# Surrogate-model predictions for possibly hypothetical materials

ML-HSE06 with spin–orbit coupling run on In0.3125Al0.6875P/AlP0.625Sb0.375 on Al0.1875Ga0.8125P(001) (remark: this method failed a lab check) finished: barrier height for holes going from In0.3125Al0.6875P to AlP0.625Sb0.375 = -0.99 eV
ML-DFT (r2SCAN) run on Sc12Ni2GeP6 (space group P4/mmm, no. 123) finished: plasma energy = 2.20 eV
ML-DFT (r2SCAN) run on SrGdSiN3 (space group Cmce, no. 64) finished: high-frequency dielectric constant = 5.76
ML-r²SCAN+rVV10 run on Hf3AlN (001)/Re (0001) junction (remark: this method failed a lab check) finished: separation work = 4.26 J m⁻²